Estimates, from a fitted model

compound | ML-estimated out-of-plane lattice constant [Å]
germanium carbide [P63mc, No. 186] | 6.88
La3V2Ir6 [I4/mmm] | 11.77
K3Gd0.06Ti0.94F7 [P4/mbm] | 7.35
RbBi4F13 [I4/m, No. 87] | 8.25
Tl3As5O9 [P31m, No. 157] | 6.06
EuInTeO6 [P-3, No. 147] | 6.23
Pr3NiBi5 [P63/mcm, No. 193] | 5.88
Mn0.372Cu1.08As0.99Pd0.558 [P4/nmm, No. 129] | 6.42
K2Al12Se19 [R-3, No. 148] | 14.49
FOSm [P4/nmm, No. 129] | 9.38
DySr3Sb2O9 [P63/mmc, No. 194] | 13.34
NbIr3Si7 [R-3c, No. 167] | 10.33
LaNi0.84Bi1.224Ga0.816 [P4/nmm, No. 129] | 10.51
KCoC2 [P4/mmm] | 7.27
Fe2Eu5F21 [P41212, No. 92] | 7.83
AuSe0.05O0.95 [R-3m, No. 166] | 12.35